Properties predicted by machine learning for real and hypothetical materials (not simulated directly).

## orthorhombic Ag₂ZnSiTe₂Se₂ (Fmm2, orthorhombic)
ML-r2SCAN results
largest longitudinal g: 35 mV m/N

## Cu2BeSiTe2S2 (Fmm2)
ML-r²SCAN shifted to the HSE06 gap results
direct absorption at 589 nm: 3.6 per μm

## LaAgRu (P-6m2)
ML-r2SCAN results
Debye temperature: 187 K

## tetragonal Nd₂NiRhSi₂ (P4̄m2, tetragonal)
ML-r2SCAN results
plasmonic quality −ε1/ε2 at 633 nm: 0.04

## monoclinic Sc₂Sn₄GeTe₈ (C2, monoclinic)
ML-r²SCAN shifted to the HSE06 gap results
refractive index at long wavelengths: 4.67

## hexagonal Mg₅Ga₅Ge (P6̄m2, hexagonal)
ML-r2SCAN results
interband ε2 (3 eV): 14.6

## Li2BaSiTe4 (I-42m)
ML-r²SCAN+rVV10 results
electron mass (in the ab plane): 0.36 m_e

## monoclinic Co₂Mn₂Pd₅ (C2/m, monoclinic)
ML-r2SCAN results
largest atomic moment: 4.1 μB

## orthorhombic Fe₂MnIn (Immm, orthorhombic)
ML-r2SCAN results
daylight through a 10 nm film: 29.4 %

## Y4Rh2PdGa (P-4m2)
ML-r2SCAN results
reflectance (633 nm): 46.7 %

## monoclinic SrAsP (C2, monoclinic)
ML-r2SCAN results
largest longitudinal d: 2.5 pC/N

## AlO(NO3) (Pbca)
ML-r²SCAN+rVV10 shifted to the HSE06 gap results
birefringence at long wavelengths: 0.094